A fitted model's guesses for real and hypothetical materials

ML-r²SCAN run on orthorhombic AgCd2InS4 (space group Pmn2_1) finished: mean lattice thermal conductivity with one isotope of each element at 300 K by the Boltzmann equation in r2SCAN = 2.01 W/(m K)
ML-r²SCAN run on CoPS (space group Pca21), at 300 K finished: isotopically pure lattice thermal conductivity = 43 W/(m K)
ML-r²SCAN+rVV10 run on orthorhombic Y2Te2S (space group Fddd), calculated at 300 K finished: isotopically pure lattice thermal conductivity = 2.77 W/(m K)
ML-r²SCAN run on monoclinic Mn2Fe3Ge3Sb3O17 (space group Cm), calculated at 300 K finished: isotopically pure lattice thermal conductivity = 3.4 W/(m K)
ML-r²SCAN run on SnIr2S5 (space group P2/m) finished: mean lattice thermal conductivity with one isotope of each element at 300 K by the Boltzmann equation in r2SCAN = 21.0 W/(m K)
ML-r²SCAN run on monoclinic AlIn2GaO6 (space group C2/c), calculated at 300 K finished: isotopically pure lattice thermal conductivity = 6.1 W/(m K)
ML-r²SCAN run on CuBS2 (space group Pca21), temperature: 300 finished: mean lattice thermal conductivity with one isotope of each element at 300 K by the Boltzmann equation in r2SCAN = 8.1 W/(m K)
ML-r²SCAN+U run on BaBeO2 (space group Cmm2), at 300 K finished: isotopically pure lattice thermal conductivity = 3.9 W/(m K)